According to ML-r2SCAN+rVV10 with HSE06 band edges, F on the O site in Sr24PoO28 (P21/c, #14) (optimal growth conditions for forming the defect) (remark: further charges may be stable) has a formation energy ΔEf with the Fermi level at the center of the bandgap of 0.28 eV.

According to ML-r2SCAN with HSE06 band edges, interstitial Ba in Cu6TaNbSe8 (F-43m) (in the growth that favours it most) (remark: further charges may be stable) has a formation energy ΔEf with the Fermi level at the center of the bandgap of 3.84 eV.

At the ML-r2SCAN+rVV10 with HSE06 band edges level, a Hg-on-Zn antisite defect in ordered Hg0.5Zn0.5O (P-4m2, #115) (optimal growth conditions for forming the defect) (remark: further charges may be stable) shows a formation energy ΔEf with the Fermi level at the center of the bandgap of 0.43 eV.

According to ML-r2SCAN with HSE06 band edges, N on the O site in monoclinic perovskite ScBiO3 (optimal growth conditions for forming the defect) (remark: further charges may be stable) has a formation energy ΔEf with the Fermi level at the center of the bandgap of 3.35 eV.

According to ML-r2SCAN with HSE06 band edges, N vacancy in MgSiN2 (Pna21) (in the growth that favours it most) (remark: further charges may be stable) has a formation energy ΔEf with the Fermi level at the center of the bandgap of 2.37 eV.

At the ML-r2SCAN+rVV10 with HSE06 band edges level, Sb on the Se site in AlBiBa2Se5 (Pnma, #62) (optimal growth conditions for forming the defect) (remark: further charges may be stable) shows a formation energy ΔEf with the Fermi level at the center of the bandgap of 1.29 eV.

According to ML-r2SCAN with HSE06 band edges, Te vacancy in Y2GeTe4 (R-3m) (in the growth that favours it most) (remark: further charges may be stable) has a formation energy ΔEf with the Fermi level at the center of the bandgap of 2.58 eV.

According to ML-r2SCAN with HSE06 band edges, P on the Si site in monoclinic MgBa2Si2O7 (optimal growth conditions for forming the defect) (remark: further charges may be stable) has a formation energy ΔEf with the Fermi level at the center of the bandgap of -0.19 eV.

According to an ML model of the study of a defect (r2SCAN+rVV10, against HSE06's band edges), interstitial H in BeSi4S9 (P42/mnm) (remark: further charges may be stable) has a defect formation energy E_f (EF at midgap, most favorable chemical potentials) of 1.74 eV.

At the ML model of the study of a defect (r2SCAN, against HSE06's band edges) level, H in an interstitial position in GaScTe3 (Pnma, #62) (remark: further charges may be stable) shows a defect formation energy E_f (EF at midgap, most favorable chemical potentials) of 1.68 eV.

At the ML-r2SCAN with HSE06 band edges level, Cl on the O site in PtEr2BaO5 (P4/mbm, #127) (optimal growth conditions for forming the defect) (remark: further charges may be stable) shows a formation energy ΔEf with the Fermi level at the center of the bandgap of 3.16 eV.

At the ML-r2SCAN+rVV10 with HSE06 band edges level, an As monovacancy in As2S3 (Pnma, #62) (optimal growth conditions for forming the defect) (remark: further charges may be stable) shows a formation energy ΔEf with the Fermi level at the center of the bandgap of 0.40 eV.

At the ML-r2SCAN+rVV10 with HSE06 band edges level, Zn on the In site in ordered InAs0.5P0.5 (R3m, #160) (optimal growth conditions for forming the defect) (remark: further charges may be stable) shows a formation energy ΔEf with the Fermi level at the center of the bandgap of 0.34 eV.

According to an ML model of the study of a defect (r2SCAN, against HSE06's band edges, with one trapped carrier's self-interaction removed), N on the Te site in Nb2Ti2Ta2SbTe12As (Fmm2, #42) (remark: further charges may be stable) has a defect formation energy E_f (EF at midgap, most favorable chemical potentials) of 2.36 eV.

At the ML-r2SCAN+rVV10 with HSE06 band edges level, S vacancy in TaZn2Ag7GeS8 (Imm2) (in the growth that favours it most) (remark: further charges may be stable) shows a formation energy ΔEf with the Fermi level at the center of the bandgap of 1.64 eV.

At the ML model of the study of a defect (r2SCAN, against HSE06's band edges) level, Pd on Ge's site in ZnGeP2 (I-42d) (remark: further charges may be stable) shows a defect formation energy E_f (EF at midgap, most favorable chemical potentials) of 1.97 eV.